One calcium and one magnesium atom with their lattice sites swapped in MgCaGe2O6 (Pmn21) (charge: 0) was studied in ML-DFT-r2SCAN, where its formation energy of a close antisite pair equals 1.03 eV.

Within ML-DFT-r2SCAN, Bi and Y on each other's sites in Y3Bi5O12 (Ia-3d) (charge: 0) is found to have a formation energy of a close antisite pair of 0.72 eV.

Within ML-r²SCAN+rVV10, one cadmium and one mercury atom with their lattice sites swapped in HgCd4S5 (R3m) (charge: 0) is found to have a formation energy of a close antisite pair of -0.12 eV.

Within ML-DFT-r2SCAN, one lead and one hafnium atom with their lattice sites swapped in HfPd12Pb3 (P4/mmm) (charge: 0) is found to have a formation energy of a close antisite pair of 0.26 eV.

Within ML-DFT-r2SCAN, one iridium and one rhodium atom with their lattice sites swapped in ScRhIrSi2 (I-4m2) (charge: 0) is found to have a formation energy of a close antisite pair of -0.02 eV.

One calcium and one vanadium atom with their lattice sites swapped in Ca5VO6 (C2/m) (charge: 0) was studied in ML-DFT-r2SCAN, where its formation energy of a close antisite pair equals 0.27 eV.

One titanium and one zirconium atom with their lattice sites swapped in Zr3TiGe4 (R-3m) (charge: 0) was studied in ML-DFT-r2SCAN, where its formation energy of a close antisite pair equals 0.11 eV.

Within ML-DFT-r2SCAN, one silicon and one vanadium atom with their lattice sites swapped in V5Si2P2 (Cmce) (charge: 0) is found to have a formation energy of a close antisite pair of 3.29 eV.

Within ML-DFT-r2SCAN, one iron and one germanium atom with their lattice sites swapped in MnFeGe2 (Imm2) (charge: 0) is found to have a formation energy of a close antisite pair of 1.73 eV.

F and Sr on each other's sites in SrF2 (P42/mnm) (charge: 0) was studied in ML-DFT-r2SCAN, where its formation energy of a close antisite pair equals 5.28 eV.

Within ML-DFT-r2SCAN, Ta and Pd on each other's sites in TaPd3 (I4/mmm) (charge: 0) is found to have a formation energy of a close antisite pair of 2.16 eV.

One rhodium and one zirconium atom with their lattice sites swapped in ZrRh (I41/a) (charge: 0) was studied in ML-DFT-r2SCAN, where its formation energy of a close antisite pair equals 3.05 eV.

One platinum and one titanium atom with their lattice sites swapped in TiPt2 (I4/mmm) (charge: 0) was studied in ML-DFT-r2SCAN, where its formation energy of a close antisite pair equals 2.02 eV.

Within ML-DFT-r2SCAN, one bismuth and one gadolinium atom with their lattice sites swapped in GdBiO4 (C2/c) (charge: 0) is found to have a formation energy of a close antisite pair of 1.50 eV.

Within ML-DFT-r2SCAN, one tin and one silicon atom with their lattice sites swapped in Ti2SnSi (Amm2) (charge: 0) is found to have a formation energy of a close antisite pair of 0.27 eV.

Within ML-DFT-r2SCAN, Mg and V on each other's sites in Mg3V4S8 (Cm) (charge: 0) is found to have a formation energy of a close antisite pair of 0.09 eV.